# Predictions of a model fitted to DFT for materials that may not exist (not calculations)

Calculations on In0.5Ga0.5As0.9375Sb0.0625/CdS0.625Se0.375 on InP(110) with ML-HSE06 + SOC (remark: this method failed a lab check) yield a conduction-band edge of CdS0.625Se0.375 above that of In0.5Ga0.5As0.9375Sb0.0625 of 0.03 eV.

Calculations on Al0.625Ga0.375P/In0.0625Al0.5625Ga0.375As0.875P0.125 on AlP(001) with ML-HSE06 + SOC (remark: this method failed a lab check) yield a conduction-band edge of In0.0625Al0.5625Ga0.375As0.875P0.125 above that of Al0.625Ga0.375P of 0.08 eV.